Predictions of a model fitted to DFT for materials that may not exist (not simulated directly):

At the ML-r2SCAN + spin-orbit coupling level, triclinic PdK₄P₂S₈ in P1̄ shows a valence-band spin splitting Δv of 0.0 meV.
According to ML-DFT (r2SCAN), D019 Co₃Nb has an absolute spin polarisation at the Fermi level of 30 %.
At the ML-DFT (r2SCAN) level, tetragonal Pt₁₄PdMg in P4/mmm shows a B/G of 3.4.
According to ML-r2SCAN with HSE06 band edges, magnesium replacing thulium (MgTm) in orthorhombic AgTmSe₂ in P2₁2₁2₁ (remark: further charges may be stable; 4f levels left out) has an Ec − ε(0/-1) of 2.0 eV.
According to ML-DFT (r2SCAN), Rb2AmP4O12 in I-4 has a highest electromechanical coupling constant K² (thickness mode) of 0.5 %.
According to ML-r2SCAN shifted to the HSE06 gap, orthorhombic Ga₄MgTe₇ in Pmn2₁ has a direct absorption edge (α = 10 μm⁻¹) of 2.5 eV.
At the ML-DFT (r2SCAN) level, tetragonal In₂Ni₉Nd in P4/mbm shows a DOS at EF of 0.8 per eV per atom.
At the ML-r2SCAN+U+rVV10 level, orthorhombic Fe₄Tl₂Mg₃I₂₄ in P2₁2₁2₁ shows a density ρ of 4.8 g/cc.
According to ML-DFT (r2SCAN), monoclinic Bi₉PO₁₆ in P2₁/c has a Young's modulus of 68 GPa.
According to ML-r2SCAN with HSE06 band edges, a silver-site vacancy (VAg) in tetragonal ordered AgIn₀.₅Ga₀.₅Se₂ in I4̄ (at the chemical potential limit most favorable to the defect) (remark: further charges may be stable) has a formation energy in the -1 charge state with the Fermi level at the valence band maximum of 0.8 eV.
According to ML-r2SCAN + spin-orbit coupling, trigonal ThNaRbCl₆ in P3̄1c has a SOC-induced conduction-band spin splitting of 0 meV.
According to ML-DFT (PBEsol), Fe4Ni3Pt2 in I4/mmm has a magnetic energy difference ΔE = E_other − EFM (lowest-energy other order) of 12 meV per magnetic atom.